Estimates for ideal, clean interfaces

formula  method  remark  result
YbPd(110) (Pm-3m) with a Fe3Al(110) (Fm-3m) overlayer  ML-predicted r2SCAN+rVV10  -  interface separation energy 2.4 J m⁻²
Re(0001) on Sr-terminated SrZrO3(010) (orthorhombic perovskite type)  ML-predicted r2SCAN+rVV10  this method failed a lab check: a work of adhesion's change between two substrates  work of interfacial separation per unit area 1 J m⁻²
FeP2(010) (Pnnm) with a ScAl3(100) (Pm-3m) overlayer  ML-predicted r2SCAN+rVV10  this method failed a lab check: work of separation  interface separation energy 2.2 J m⁻²
YSi2(001) (I41/amd) with a Co2MnGe(100) (Fm-3m) overlayer  ML-predicted r2SCAN+rVV10  -  interface separation energy 4.9 J m⁻²
TaO2(100) (P42/mnm) with a NdHg(100) (Pm-3m) overlayer  ML-predicted r2SCAN+rVV10  -  interface separation energy 2.1 J m⁻²
Ca2Si(100) (Pnma) with a NbO(100) (Pm-3m) overlayer  ML-predicted r2SCAN+rVV10  this method failed a lab check: work of separation  interface separation energy 1.9 J m⁻²
NaBr(100) (Fm-3m) with an Au(111) (Fm-3m) overlayer  ML-predicted r2SCAN+rVV10  this method failed a lab check: work of separation  interface separation energy 0.4 J m⁻²
In(101) on Ta-terminated Ta2B(001) (CuAl2 type)  ML-predicted r2SCAN+rVV10  this method has passed no lab check, and failed one on pairs that react  work of interfacial separation per unit area 2.6 J m⁻²
R-3m BaTiF6(10-10) on I-43d Sc4C3(100)  ML-predicted r2SCAN+rVV10  -  interface separation energy 1.6 J m⁻²
Pm-3m RbAu(110) on R-3m CuFeO2(01-12)  ML-predicted r2SCAN+rVV10  -  interface separation energy 0.8 J m⁻²
Nb3Al2C(100) (P4132) with a HfH2(112) (I4/mmm) overlayer  ML-predicted r2SCAN+rVV10  -  interface separation energy 3 J m⁻²
Rh2P(100) (Fm-3m) with a Th(100) (Fm-3m) overlayer  ML-predicted r2SCAN+rVV10  -  interface separation energy 4.6 J m⁻²
Ta(110) (Im-3m) with a Sn(100) (I41/amd) overlayer  ML-predicted r2SCAN+rVV10  -  interface separation energy 3 J m⁻²
Ir(001) on BaSO4(100) (baryte type)  ML-predicted r2SCAN+rVV10  this method failed a lab check: a work of adhesion's change between two substrates  work of interfacial separation per unit area 0.7 J m⁻²
CdGeAs2(110) (I-42d) with an AlInAs2(112) (P-4m2) [zincblende (110)] overlayer  ML-predicted r2SCAN+rVV10  -  interface separation energy 1.5 J m⁻²
MgF2(100) (P42/mnm) with a CaNb2O4(100) (Pbcm) overlayer  ML-predicted r2SCAN+rVV10  -  interface separation energy 0.6 J m⁻²